I41/amd Sn(110) on Pm-3m BaZrO3(100) was studied in ML-r²SCAN+rVV10 with HSE06 band edges (remark: this method failed a lab check), where its electron injection barrier equals 1.52 eV. Pm-3m FeCo(110) on R-3m Bi2Te3(0001) was studied in ML-r²SCAN+rVV10 with HSE06 band edges (remark: this method failed a lab check), where its electron injection barrier equals -0.73 eV. RuO2(100) on a Sb2S3(101) substrate, fit 2 was studied in ML-r²SCAN+rVV10 with HSE06 band edges (remark: this method failed a lab check), where its electron injection barrier equals 1.04 eV. P4/mbm Nb3Si2(100) on Fm-3m Cs2GeF6(111), fit 4 was studied in ML-r²SCAN+rVV10 with HSE06 band edges (remark: this method failed a lab check), where its electron injection barrier equals 0.92 eV.